Q: What does ML-PBEsol+U give for ZnCuO2 in P4/mmm (remark: without LO-TO splitting)?
A: The highest-frequency Γ mode without LO–TO splitting is 524 cm⁻¹.

Q: What does ML-r²SCAN give for Ra2Ca2Ge5B4O20 in Pnnn (remark: without LO-TO splitting)?
A: The highest-frequency Γ mode without LO–TO splitting is 1202 cm⁻¹.